Machine-learning estimates, not calculations

I41md NbP(101) on Fm-3m Fe3Si(110) was studied in ML-predicted r2SCAN+rVV10, where its work of interfacial separation equals 3.46 J m-2.
P63/mmc Cd(10-10) on Cmcm FeAl6(001) was studied in ML-predicted r2SCAN+rVV10, where its work of interfacial separation equals 1.72 J m-2.
a film of Pd₂Si(0001) [P6̄2m] on TiSe₂(0001) [P3̄m1] was studied in ML-predicted r2SCAN+rVV10, where its work of interfacial separation equals 1.04 J m-2.
Pm-3n Nb3Sn(110) on Ama2 Sr2SnS4(100) was studied in ML-predicted r2SCAN+rVV10 (remark: this method failed a lab check: work of separation), where its work of interfacial separation equals 2.58 J m-2.